Estimates for ideal, clean interfaces

V (110)/Ti5Te4 (100) interface by ML-r2SCAN+rVV10 -> W_sep 1.6 J/m²
Co2MnSi (111)/NaCl (100) interface by ML-r2SCAN+rVV10 (remark: this method failed a lab check: work of separation) -> W_sep 0.5 J/m²
In (001)/SnS (100) interface by ML-r2SCAN+rVV10 (remark: this method failed a lab check: work of separation) -> W_sep 0.45 J/m²
P6/mmm ZrB2(0001) on Pca21 PtGeSe(010) by ML-r2SCAN+rVV10 (remark: this method failed a lab check: work of separation) -> W_sep 3.11 J/m²